Estimates, from a fitted model

For each compound: ML-estimated total thermal conductivity [W/(cm K)]; ML-estimated Debye temperature Θ_D [kelvins]
MoS1.75Se0.25: 0.36, 313
Mg2LiInS4: 0.048, 320
Cs6Na8Ti5Te3O26: 0.011, 337
ZrSn0.98Ba0.02O3: 0.051, 299
Sc3Fe5O12: 0.078, 606
NaH8O4F: 0.014, 379
Zn8Sn3Ge: 0.27, 260
Sc6MoO12: 0.038, 593